A fitted model's guesses:

With ML-r2SCAN+rVV10 with HSE06 band edges, we obtain for Pb_Bi in triclinic Rb10Ce3In8Bi3Se26 [P-1] (remark: further charges may be stable) a (0/-) level relative to the valence band maximum of 0.81 eV.
Calculations on cubic BaCaAlSbO6 [F-43m] with ML-r2SCAN yield a G of 111 GPa.
With ML-HSE06 with spin–orbit coupling, we obtain for an InGaAs (In content 37.5%)/GaP heterostructure, coherently strained to (001)-oriented GaAs (remark: this method failed a lab check) a conduction band offset E_c(GaP) − E_c(In0.375Ga0.625As) of 0.35 eV.
Calculations on Y2Rh3Ga [P-3m1] with ML-r2SCAN yield a G of 40.7 GPa.
With ML-r2SCAN, we obtain for triclinic C22H16N2O [P1] (for T = 300 K) an isotopically pure lattice thermal conductivity of 1.66 W/m-K.
Calculations on tetragonal ZrPdPtAu [I-4m2] with ML-PBEsol yield a bulk resistivity at room temperature of 9.4 μΩ cm.
With ML-r2SCAN, we obtain for Al2O3 with a crystalline MoC overlayer, with 4.5 interfacial O atoms per nm² (remark: a learned potential made the glass; this method failed a lab check) an effective gate work function φ_m,eff of 4.53 eV.
With ML-r2SCAN, we obtain for the tetragonal Zn7Zr (1 0 1) surface [I4/mmm] a surface energy of 1.21 J/m².